Estimated by a model fitted to DFT

Task: estimate the ML-r2SCAN+rVV10 result for a film of cubic Si (100) on trigonal Ho2O2Se (0001).
Answer: work of separation W_sep 1.21 J/m2

Task: estimate the ML-r2SCAN+rVV10 result for Pm-3m PdCu3(111) on P63/mmc C(0001).
Answer: work of separation W_sep 0.49 J/m2

Q: What does ML-r2SCAN+rVV10 give for a film of orthorhombic SrNbO3 (101) on monoclinic Al2O3 (100) (remark: this method failed a lab check: work of separation)?
A: The work of separation W_sep is 1.81 J/m2.

Task: estimate the ML-r2SCAN+rVV10 result for a film of hexagonal Ti2GaN (0001) on hexagonal Er (10-11).
Answer: work of separation W_sep 3.25 J/m2

Q: What does ML-r2SCAN+rVV10 give for a film of tetragonal Pt3Ge (101) on cubic ScPt3 (100)?
A: The work of separation W_sep is 3.79 J/m2.

Q: What does ML-r2SCAN+rVV10 give for a film of orthorhombic RbO (001) on hexagonal K3As (10-10)?
A: The work of separation W_sep is 0.26 J/m2.

Q: What does ML-r2SCAN+rVV10 give for a film of hexagonal Pm (0001) on cubic ScRh3 (111)?
A: The work of separation W_sep is 3.54 J/m2.

Q: What does ML-r2SCAN+rVV10 give for a film of cubic SrF2 (110) on cubic SrTiO3 (100)?
A: The work of separation W_sep is 1.3 J/m2.

Task: estimate the ML-r2SCAN+rVV10 result for Pbcn W2C(010) on P4/ncc Sr3SiO5(110) (remark: this method failed a lab check: work of separation).
Answer: work of separation W_sep 1.98 J/m2

Q: What does ML-r2SCAN+rVV10 give for P42/n Zr3Ge(100) on P63/mmc Nb2GaC(0001)?
A: The work of separation W_sep is 3.81 J/m2.

Task: estimate the ML-r2SCAN+rVV10 result for Pm-3m YMg(100) on I41md TaAs(001).
Answer: work of separation W_sep 3.22 J/m2

Task: estimate the ML-r2SCAN+rVV10 result for a film of cubic Si (111) on tetragonal CaHBr (001).
Answer: work of separation W_sep 0.3 J/m2

Q: What does ML-r2SCAN+rVV10 give for Fm-3m Au(111) on C2/m TaSb2(20-1)?
A: The work of separation W_sep is 1.6 J/m2.

Q: What does ML-r2SCAN+rVV10 give for Fd-3m Si(100) on C2/c BiO2(100)?
A: The work of separation W_sep is 3.69 J/m2.

Task: estimate the ML-r2SCAN+rVV10 result for a film of tetragonal TaNi2 (001) on cubic BaS (100) (remark: this method failed a lab check: work of separation).
Answer: work of separation W_sep 1.48 J/m2

Q: What does ML-r2SCAN+rVV10 give for a film of cubic NbN (100) on HfO2 (100) (Pca2_1) (remark: this method failed a lab check: work of separation)?
A: The work of separation W_sep is 2.14 J/m2.

Task: estimate the ML-r2SCAN+rVV10 result for a film of rhombohedral CdCN2 (01-12) on cubic NdN (100).
Answer: work of separation W_sep 1.05 J/m2

Task: estimate the ML-r2SCAN+rVV10 result for Pm-3m LaSn3(110) on Pm-3m CsPbCl3(110) (remark: this method failed a lab check: work of separation).
Answer: work of separation W_sep 0.68 J/m2

Task: estimate the ML-r2SCAN+rVV10 result for a film of hexagonal SrAg5 (0001) on tetragonal Ta2Ni (110).
Answer: work of separation W_sep 2.96 J/m2

Q: What does ML-r2SCAN+rVV10 give for I41md NbAs(101) on Pm-3m LaPb3(111)?
A: The work of separation W_sep is 1.83 J/m2.

Task: estimate the ML-r2SCAN+rVV10 result for a film of cubic Pb (100) on orthorhombic GeS (100) (remark: this method failed a lab check: work of separation).
Answer: work of separation W_sep 0.46 J/m2

Q: What does ML-r2SCAN+rVV10 give for the Bi (0001)–MoB2 (01−12) interface (remark: this method has passed no lab check, and failed one on pairs that react)?
A: The work of separation W_sep is 1.44 J/m2.

Q: What does ML-r2SCAN+rVV10 give for a film of hexagonal YCu5 (0001) on cubic Mg2Sn (111) (remark: this method failed a lab check: work of separation)?
A: The work of separation W_sep is 2.28 J/m2.

Q: What does ML-r2SCAN+rVV10 give for a film of tetragonal TaRu (101) on rhombohedral Ga2O3 (01-12) (remark: this method failed a lab check: work of separation)?
A: The work of separation W_sep is 2.91 J/m2.